None of the values below was calculated or measured; each is a machine-learned estimate of what the named method would yield. Some random noise has been added.

The ML-predicted r2SCAN+rVV10 prediction for the relaxed separation work of the Pt (111)/ZnO (10-10) (wurtzite structure) interface after the addition of F at a coverage of 0.87 ML (remark: this method failed a lab check: a work of adhesion's change between two substrates) is 1.68 J m-2.
The ML-predicted DFT (r2SCAN) result for the segregation energy (final minus initial energy as the dopant leaves the semiconductor interior for the best interface site) of interstitial O sitting between the Pt3In film and the Si (110) surface (remark: an idealized interface) is -0.2 eV.
Applied to an overlayer of Cd (0001) on B-terminated Mo2B (001) (CuAl2 structure) with Al at an areal density of 3.3 nm^-2 at the buried interface (remark: this method has passed no lab check, and failed one on pairs that react), ML-predicted r2SCAN+rVV10 gives the work of adhesion (energy per area to part the interface into relaxed surfaces, leaving the impurity where the energy is lower) as 1.9 J m-2.
ML-predicted DFT (r2SCAN) puts the relaxed adhesion energy (work per area to split the interface, minimized over which surface keeps the impurity) for the Rh (111)/Pt-terminated PtCoO2 (0001) (delafossite structure) stack with 6.3e14 atoms/cm² of C between the layers (remark: not checked against measurements) at 4.22 J m-2.
The ML-predicted DFT (r2SCAN) result for the dopant segregation energy (positive if the dopant prefers the semiconductor interior to every interface site) of the Ta_i defect at the Hf2Cu/Si (110) interface (remark: an idealized interface) is -2.4 eV.
ML-predicted hybrid DFT (HSE06) | the phosphorus-carbon pair (P_O–C_i) in monoclinic Ga2O3 | complex binding energy (positive = bound) for neutral defects | 1.0 eV
The ML-predicted hybrid DFT (HSE06) result for the binding energy (positive if they attract) (between neutral defects) of the (Oᵢ–Vac_Y) defect complex in cubic Y₂O₃ is 2.0 eV.
Question: For Sb at a site normally held by Si in the interfacial region of ZrW2/Si (111) (remark: an idealized interface), what is the segregation energy (best interface site versus semiconductor bulk, negative values favour pile-up) in ML-predicted DFT (r2SCAN)? Answer: -0.4 eV.
Within the ML-predicted DFT (r2SCAN) approximation, the interfacial segregation energy for the CoSi/Si (110) heterointerface hosting substitutional Se (remark: an idealized interface) takes the value -1.4 eV.
